The following values are all machine-learning estimates of the named functional's results, rather than calculations or measurements. Some random noise has been added.

This section concerns the Bi-on-Si substitution at the interface of silicon(100) with an overlayer of hafnium dihydride (relaxed from COD 2310961) (remark: an idealized interface), whose energy of segregation (dopant at the optimal interface site minus dopant in the semiconductor) in ML-predicted DFT (r2SCAN) is -0.63 eV.
The ML-predicted hybrid DFT (HSE06) prediction for the pair binding energy for neutral defects (energy cost of separating the pair) of a pair made of a Cr-on-Ga substitution and a Mo interstitial defect in CuAu-I ordered GaInAs₂ (P4̄m2, #115, ordered mixed crystal) is 1.9 eV.
The ML-predicted hybrid DFT (HSE06) result for the binding energy E_b (energy released on pairing) for neutral pair from neutral constituents of Ba on Si's site next to interstitial Co in zinc-blende SiGe (F-43m, an ordered alloy) is about 2.13 eV.
Result for silicon nitride (0001) (β-silicon nitride type) covered first with C at a dose of 5.3e14 cm^-2 and then with tin(100) (remark: not checked against measurements), ML-predicted DFT (r2SCAN) level, relaxed work of separation: 0.53 J/m2.
At the ML-predicted hybrid DFT (HSE06) level, the pair binding energy (energy cost of separating the pair) for neutral pair from neutral constituents for Br on As's site next to Te on As's site in zinc-blende GaAs (F-43m) is about 0.5 eV.
Next is an Ag–H defect pair (Ag_Al–H_i) in rhombohedral perovskite AlLaO3, where ML-predicted hybrid DFT (HSE06) puts the binding energy (isolated defects minus complex) for neutral pair from neutral constituents at 4.5 eV.
ML-predicted hybrid DFT (HSE06) binding energy (positive if they attract) (between neutral defects) for the vacancy–S complex (VGe–SGe) in zinc blende Si₀.₅Ge₀.₅ (ordered mixed crystal): about 2.3 eV.
Note that the ML-predicted hybrid DFT (HSE06) association energy for neutral pair from neutral constituents (isolated defects minus complex) for Bi on Sb's site next to interstitial F in zinc-blende GaSb (F-43m) is about 0.97 eV.
